Machine-learning estimates, not calculations

ML-r2SCAN+rVV10 predicts that C49 ZrSi2(010) on an α-CdP2(100) substrate (remark: this method failed a lab check: work of separation) has a work of separation of 1.72 J m⁻².

ML-r2SCAN+rVV10 predicts that Pm-3m LiTl(100) on P6222 NbGe2(10-11) has a work of separation of 1.63 J m⁻².

ML-r2SCAN+rVV10 gives hexagonal Cd(0001) on a tetragonal WO3(001) substrate (remark: this method failed a lab check: work of separation) a work of separation of 0.57 J m⁻².

ML-r2SCAN+rVV10 predicts that Fd-3m ZrW2(110) on P-43m Cu3TaS4(110) (remark: this method failed a lab check: work of separation) has a work of separation of 3.07 J m⁻².

ML-r2SCAN+rVV10 predicts that orthorhombic ZrSi(010) on a L12 VRh3(111) substrate has a work of separation of 4.36 J m⁻².

ML-r2SCAN+rVV10 predicts that Pm-3n V3Ge(100) on F-43m InSb(100) (remark: this method failed a lab check: work of separation) has a work of separation of 2.6 J m⁻².

ML-r2SCAN+rVV10 gives Bi(0001) bonded to TaB(111) (remark: this method has passed no lab check, and failed one on pairs that react) a work of separation of 1.19 J m⁻².

ML-r2SCAN+rVV10 gives I41/amd Sn(110) on Cmcm YSi(001) a work of separation of 1.65 J m⁻².